Properties predicted by machine learning for known or invented materials:

ML-DFT (r2SCAN) run on intermetallic Zr6CsZn5 (space group Immm, no. 71) finished: Drude plasma energy ħΩ_p = 2.21 eV
ML-r²SCAN+rVV10 run on SrNb2O6 (010) [P21/c] on top of Nb5Te4 (110) [I4/m] (remark: this method failed a lab check) finished: work of separation W_sep = 0.73 J/m²
ML-hybrid DFT (HSE06) run on lanthanum molybdenum fluoride (LaMoF6) (space group P-1, no. 2) finished: electronic dielectric constant = 2.49
ML-r²SCAN with HSE06 band edges run on ReB2 on GaSb(001) (remark: this method failed a lab check) finished: n-type barrier height = 0.36 eV
an ML model of a dielectric-dependent hybrid + spin-orbit coupling run on LaScO3/KTa0.5Sb0.5O3 heterojunction, coherently strained to (001)-oriented LaGaO3 (remark: this method failed a lab check) finished: valence band lineup (first layer measured from the second layer) = 0.66 eV
ML-DFT (r2SCAN) run on intermetallic Sr2InSn3 (space group Cm, no. 8) finished: G-modulus = 15.0 GPa
ML-DFT (r2SCAN) run on tetragonal KRb2InF6 finished: effective mass (holes) = 10.5 m0
ML-r²SCAN with hybrid band edges run on a-Sc0.7Ti0.3O1.2N0.3 deposited on GaN (remark: a learned potential made the glass; this method failed a lab check) finished: electron injection barrier = 0.89 eV
ML-DFT (r2SCAN) run on intermetallic Y2Ir (space group I4/mmm, no. 139) (remark: without LO-TO splitting) finished: highest-frequency Γ mode without LO–TO splitting = 166 cm^-1
ML-B3LYP run on lead tin vanadium oxide (PbSnV2O8) (space group C2/m, no. 12) finished: electronic dielectric constant = 3.82
ML-DFT (r2SCAN) run on calcium neodymium aluminum oxide (Ca2NdAl3O8) (space group Pn-3m, no. 224) finished: effective mass (holes) = 2.42 m0
ML-DFT (r2SCAN) run on a-ZrO2 with a largely disordered Ni3Zr overlayer (remark: a learned potential made the glass; this method failed a lab check) finished: eWF = 3.81 eV